Estimates for ideal, clean interfaces

[ML-r²SCAN+rVV10] Bi(0001) on B-ended ScB2(0001) (aluminium diboride structure) (remark: this method has passed no lab check, and failed one on pairs that react): work of interfacial separation per unit area = 1.57 J/m²